{"compound": "orthorhombic ordered Mg0.5Zn0.5Te", "space_group": "No. 26", "method": "ML-r²SCAN+rVV10 and r²SCAN", "longitudinal piezoelectric g constant maximised over direction [mV m/N]": 32}
{"compound": "orthorhombic Ge2 N3 Na1", "space_group": "No. 36", "method": "ML-r²SCAN", "longitudinal piezoelectric g constant maximised over direction [mV m/N]": 33}
{"compound": "orthorhombic La3 O7 Tc1", "space_group": "No. 38", "method": "ML-r²SCAN and HSE06", "longitudinal piezoelectric g constant maximised over direction [mV m/N]": 58}
{"compound": "monoclinic Al4 Mo4 O11", "space_group": "No. 6", "method": "ML-r²SCAN and PBEsol", "longitudinal piezoelectric g constant maximised over direction [mV m/N]": 23}
{"compound": "Mg3Ga8SnSe12S4", "space_group": "R3m", "method": "ML-r²SCAN+rVV10 and r²SCAN", "longitudinal piezoelectric g constant maximised over direction [mV m/N]": 48}
{"compound": "tetragonal Ga1 O2 S1 Y1", "space_group": "No. 99", "method": "ML-r²SCAN", "longitudinal piezoelectric g constant maximised over direction [mV m/N]": 48}
{"compound": "Cu2ZnCdS4", "space_group": "Pmn21", "method": "ML-r²SCAN", "longitudinal piezoelectric g constant maximised over direction [mV m/N]": 62}
{"compound": "tetragonal Ag1 S2 Sc1", "space_group": "No. 113", "method": "ML-r²SCAN", "longitudinal piezoelectric g constant maximised over direction [mV m/N]": 13}